Formula & Symmetry & System & Theory & Remark & Result \\
\hline
BiScS3 & P21/m & Mg on Sc's site & ML-r²SCAN+rVV10 with HSE06 band edges & further charges may be stable & (0/1-) thermodynamic transition level above the valence band edge 0.02 eV \\
stannite Cu2BeSnS4 & - & Cr_{Be} & ML-r²SCAN with HSE06 band edges & further charges may be stable & (1+/0) thermodynamic transition level above the valence band edge 0.62 eV \\
Na3Ru(NO2)6 & #166 & - & ML-r2SCAN & - & total (electronic + ionic) dielectric constant 5.75 \\
La2Nd3Se2S2 & #166 & vacancy-mediated S self-diffusion, path: the easiest & ML-r²SCAN on a learned potential's paths & - & activation barrier for hopping 2.73 eV \\
MgC4N2H4Cl2 & #12 & Vac_{Cl} & ML-DD-RSH-CAM & further charges may be stable & (1+/0) thermodynamic transition level above the valence band edge 4.74 eV \\
CuZn2F6 & #14 & absolute temperature 300 K & ML-r2SCAN & - & isotopically pure κ_ph 2.97 W m-1 K-1 \\
La3GeSb & #63 & - & ML-r²SCAN+rVV10 & - & bulk modulus B_0 53 GPa \\
ZrPd3 contact on β-Ga2O3(-201) & - & - & ML-r2SCAN & - & interfacial energy 0.08 J/m2 \\
Hf3Sr/amorphous HfO2 gate stack, with 7 interfacial O atoms per nm² & - & - & ML-r2SCAN & a learned potential made the glass & unrelaxed work of adhesion 2.98 J/m2 \\
SrCaSi2Ag4Se8 & #24 & - & ML-r2SCAN & without LO-TO splitting & ω_max(Γ) 429 cm-1 \\
ZnCdSe (Zn content 68.75%)/MgSSe (Se content 6.25%) heterojunction grown on GaAs(110) & - & - & ML-HSE06 + SOC & this method failed a lab check & band offset CBM(MgS0.9375Se0.0625) − CBM(Zn0.6875Cd0.3125Se) 0.88 eV \\
NaGaSiO4 & #173 & - & ML-r²SCANh & - & formation enthalpy -2.56 eV atom⁻¹ \\